Estimated by a model fitted to DFT

We ran surrogate r2SCAN+rVV10 on I4/mcm Co2B(101) on Pm-3m AuZn(110) and found that its work of separation per unit area is 3.01 J/m2.
We ran surrogate r2SCAN+rVV10 on the MAX-phase Zr2InN(10-10)/cubic YPd3(110) interface and found that its work of separation per unit area is 2.36 J/m2.
We ran surrogate r2SCAN+rVV10 on the cubic MgPd(110)/hexagonal TiB2(0001) interface and found that its work of separation per unit area is 3.68 J/m2.
When the cubic V3Sb(100)/cubic TiN(100) interface is calculated with surrogate r2SCAN+rVV10, the work of separation per unit area is 2.6 J/m2.
When P63/mmc CuScO2(11-20) on P42/mbc PdSe(001) is calculated with surrogate r2SCAN+rVV10, the work of separation per unit area is 1.06 J/m2.
When Cmcm TiSi2(001) on Pm-3m AuZn(110) is calculated with surrogate r2SCAN+rVV10, the work of separation per unit area is 2.14 J/m2.
We ran surrogate r2SCAN+rVV10 on the rhombohedral Ba2BiSbO6(11-20)/orthorhombic LaYO3(001) interface and found that its work of separation per unit area is 2.26 J/m2.
We ran surrogate r2SCAN+rVV10 on the La(001)/AlN(11−20) interface (remark: this method failed its lab check) and found that its interface separation energy is 1.88 J/m2.
We ran surrogate r2SCAN+rVV10 on the Cu3Au(111)/RuSi(110) interface (remark: this method has passed no lab check, and failed one on pairs that react) and found that its interface separation energy is 3.03 J/m2.
When the Pt(001)/MoN(10−10) interface is calculated with surrogate r2SCAN+rVV10 (remark: this method has passed no lab check, and failed one on pairs that react), the interface separation energy is 3.39 J/m2.
We ran surrogate r2SCAN+rVV10 on the bcc Mo(110)/α-V3S(110) interface and found that its work of separation per unit area is 4.07 J/m2.
When the γ′-Cu3Al(001)/trigonal Ni2In3(0001) interface is calculated with surrogate r2SCAN+rVV10, the work of separation per unit area is 2.14 J/m2.
We ran surrogate r2SCAN+rVV10 on the tetragonal CoPt(101)/monoclinic TaAs2(10-1) interface and found that its work of separation per unit area is 2.33 J/m2.
We ran surrogate r2SCAN+rVV10 on Pm-3m Pd3Sn(100) on P4/mmm MnAl(001) and found that its work of separation per unit area is 4.81 J/m2.
We ran surrogate r2SCAN+rVV10 on the Os(0001)/La2SiO5(100) interface (remark: this method failed a lab check: a work of adhesion's change between two substrates) and found that its interface separation energy is 1 J/m2.
We ran surrogate r2SCAN+rVV10 on the cubic Ir3Ge7(110)/cubic Ir(111) interface and found that its work of separation per unit area is 3.51 J/m2.
When Pm-3m TbZn(111) on Fm-3m Au(100) is calculated with surrogate r2SCAN+rVV10, the work of separation per unit area is 3.19 J/m2.
We ran surrogate r2SCAN+rVV10 on the Td-WTe2(001)/fcc Rh(111) interface and found that its work of separation per unit area is 1.66 J/m2.
When the hexagonal AlN(0001)A/orthorhombic KCuO2(110) interface is calculated with surrogate r2SCAN+rVV10, the work of separation per unit area is 1.47 J/m2.
We ran surrogate r2SCAN+rVV10 on the bcc Li(110)/trigonal CaCd2P2(10-11) interface (remark: this method failed a lab check: work of separation) and found that its work of separation per unit area is 1.19 J/m2.
When the tetragonal Cu2HgSiTe4(110)/cubic TiCoSb(110) interface is calculated with surrogate r2SCAN+rVV10, the work of separation per unit area is 1.48 J/m2.
When P-6m2 LiPd(10-11) on Cmcm ZrTe5(010) is calculated with surrogate r2SCAN+rVV10, the work of separation per unit area is 1.42 J/m2.
When Cmcm CaTi2O4(001) on I-4 InPS4(100) is calculated with surrogate r2SCAN+rVV10 (remark: this method failed a lab check: work of separation), the work of separation per unit area is 1.86 J/m2.
When the cubic HoTl(111)/fluorite-type PtIn2(111) interface is calculated with surrogate r2SCAN+rVV10, the work of separation per unit area is 2.02 J/m2.